Properties predicted by machine learning.

When the (212) surface of GaHgMn2 (#123) is calculated with ML-r2SCAN meta-GGA, the surface energy γ is 1.05 J/m². When the (110) surface of Zn9AgFe2 (#123) is calculated with ML-r2SCAN meta-GGA, the surface energy γ is 1.23 J/m².